Cu3Au (111)/X1 oxyorthosilicate-type La2SiO5 (−101) interface / ML-r²SCAN+rVV10 with HSE06 band edges / electron barrier 3.01 eV
Cr(110) on LiNbO3(11−20) (lithium niobate structure) / ML-r²SCAN+rVV10 with HSE06 band edges / electron barrier 0.71 eV
Rh (001)/scheelite-type LiYF4 (112) interface / ML-r²SCAN+rVV10 with HSE06 band edges / electron barrier 4.52 eV
Ta (110)/La-terminated X1 oxyorthosilicate-type La2SiO5 (010) interface / ML-r²SCAN+rVV10 with HSE06 band edges / electron barrier 1.79 eV